compound & space group & case & functional & remark & result \\
\hline
Mo (molybdenum) & - & isolated Cu impurity & ML-DFT-r2SCAN & - & heat of solution from its element 1.12 eV \\
monoclinic boron carbide (010) with an orthorhombic palladium diselenide (001) overlayer & - & - & ML-r2SCAN+rVV10 with HSE06 band edges & - & valence offset (film less substrate) 1.42 eV \\
yttrium bismuth gold oxide (YBi$_7$Au$_8$O$_{24}$) & #6 & absolute temperature 300 K & ML-DFT-r2SCAN & - & isotopically pure lattice thermal conductivity 2.15 W/(m K) \\
cubic beryllium selenide (110) with a double perovskite tricalcium tungstate (010) overlayer & - & - & ML-r2SCAN+rVV10 with HSE06 band edges & - & valence offset (film less substrate) -2.79 eV \\
Ca4BeB6PF25 & P1 & - & ML-DFT-r2SCAN & - & electron effective mass 1.07 m_e \\
YAl$_7$Cr$_8$As$_8$O$_{48}$ & #35 & - & ML-r2SCAN+U & - & predicted band gap 0.45 eV \\
HgCd2Te3 & Cmc21 & Pd on Hg's site & ML-DFT-HSE06 & further charges may be stable & transition level above valence band (0/-1) 0.66 eV \\
amorphous Sc$_{0.6}$Si$_{0.4}$O$_{1.7}$ on gallium nitride & - & - & ML-r2SCAN with hybrid band edges & a learned potential made the glass; this method failed a lab check & electron barrier 2.78 eV \\
C$_8$H$_9$N$_5$O$_2$S & #2 & - & ML-evGW0 & - & predicted band gap 5.27 eV \\
hafnium(0001)/monolayer tungsten disulfide & - & - & ML-r2SCAN+rVV10 with HSE06 band edges & this method failed a lab check & electron barrier 0.83 eV \\
Y4Cd3F18 & I-43m & - & ML-r2SCAN and HSE06 & - & static dielectric constant 10.8 \\
ScWCu & P4/nmm & (001) surface & an ML model of the study of adsorption in HSE06+D4 (starting from r2SCAN's structures) & - & adsorption energy of N by HSE06+D4 -3.01 eV \\
Ge7Si9 & Pm & Ga on Ge's site & ML-r2SCAN with HSE06 band edges & further charges may be stable & transition level above valence band (0/-1) 0.01 eV \\
lanthanum aluminum nitride (LaAl$_7$N$_8$) & #8 & - & ML-DD-RSH-CAM & - & predicted band gap 4.74 eV \\
AlP$_{1-x}$Sb$_x$ (x = 0.625)/In$_{0.75}$Al$_{0.0625}$Ga$_{0.1875}$As$_{0.875}$Sb$_{0.125}$ on a (001) GaSb substrate & - & - & ML-HSE06+SOC & this method failed a lab check & electron barrier from the first layer into the second -0.81 eV \\
Lu4Zr3O12 & P-1 & - & ML-DFT-HSE06 & - & electronic permittivity 4.04 \\
Rb$_5$SrMnVCl$_{12}$ & #149 & absolute temperature 300 K & ML-r2SCAN+U+rVV10 & - & isotopically pure lattice thermal conductivity 0.53 W/(m K) \\
platinum(001)/rock salt-type potassium bromide (110) interface & - & - & ML-r2SCAN+rVV10 with HSE06 band edges & - & electron barrier 2.65 eV \\
silver magnesium gallium telluride (AgMg$_2$GaTe$_4$) & #121 & Ir incorporated on the Ga sublattice & ML-DFT-HSE06 & further charges may be stable & transition level above valence band (+1/0) 0.47 eV \\
Ag$_2$ZnSnTe$_3$Se & #5 & - & ML-HSE06+SOC & - & electron effective mass 0.094 m_e \\
Ca$_3$SiSnBi$_2$O$_{12}$ & #1 & - & ML-DFT-HSE06 & - & predicted band gap 2.48 eV \\
Rb$_5$BrF$_4$ & #12 & - & ML-r2SCAN+rVV10 & - & formation energy -2.72 eV/atom \\
film of α-Ga(111) on tetragonal bismuth oxyfluoride (001) & - & - & ML-r2SCAN+rVV10 with HSE06 band edges & this method failed a lab check & electron barrier 0.44 eV \\
BaLa2O4 & Cmc21 & - & ML-DFT-r2SCAN & - & electron effective mass 0.84 m_e \\
Pd7Th3Zn2 & Fmmm & - & ML-DFT-r2SCAN & - & plasma frequency 3.24 eV \\
In8PbSb & P4/m & (100) surface & ML-RPBE & - & adsorption energy of O by RPBE 0.60 eV \\
thallium scandium oxide (TlSc$_3$O$_5$) & #63 & - & ML-DFT-r2SCAN & - & bulk modulus 110 GPa \\
Ge$_{28}$P$_8$S$_6$Se$_{58}$ glass & - & - & ML-DFT-r2SCAN & a learned potential made the glass & static dielectric constant 8.5 \\
SrZr$_7$Zn$_8$Fe$_{28}$Co$_4$ & #156 & - & ML-DFT-r2SCAN & - & predicted band gap 0.00 eV \\
YCuO2 & R-3m & Mg on Cu's site & ML-r2SCAN with HSE06 band edges & further charges may be stable & transition level above valence band (0/-1) 2.80 eV \\
cubic sodium bromide (100)/cubic lanthanum phosphide (100) junction, fit 2 & - & - & ML-r2SCAN+rVV10 & this method failed a lab check & work of separation 0.43 J/m² \\
Ge$_7$S$_{26}$Se$_{67}$ glass & - & - & ML-DFT-r2SCAN & a learned potential made the glass & static dielectric constant 6.78 \\